Machine-learning estimates, not calculations

I4/m Ti4O5(001) on Im-3m V(100) | estimated r2SCAN+rVV10 | interface separation energy 4.6 J/m^2
Im-3m V (110)/P63/mcm Ti5Si3 (0001) interface | estimated r2SCAN+rVV10 | interface separation energy 4.5 J/m^2
Im-3m K (111)/R-3m RbPrSe2 (0001) interface | estimated r2SCAN+rVV10 (remark: this method failed a lab check: work of separation) | interface separation energy 0.4 J/m^2
Fd-3m LaRu2 (110)/Pnma GdGaO3 (100) interface | estimated r2SCAN+rVV10 (remark: this method failed a lab check: work of separation) | interface separation energy 2.3 J/m^2
P-6m2 ZrTe (10-10)/I-42d MgGeAs2 (100) interface | estimated r2SCAN+rVV10 (remark: this method failed a lab check: work of separation) | interface separation energy 0.4 J/m^2
Ir(111) on YB-ended YB2(11−21) (aluminium diboride structure) | estimated r2SCAN+rVV10 (remark: this method has passed no lab check, and failed one on pairs that react) | work of interfacial separation per unit area 4.6 J/m^2
CuZn(110) on IrO2(100) (rutile structure) | estimated r2SCAN+rVV10 (remark: this method has passed no lab check, and failed one on pairs that react) | work of interfacial separation per unit area 2.7 J/m^2
R-3c Ni3C (11-23)/P-3m1 AgScSe2 (10-14) interface | estimated r2SCAN+rVV10 (remark: this method failed a lab check: work of separation) | interface separation energy 1.8 J/m^2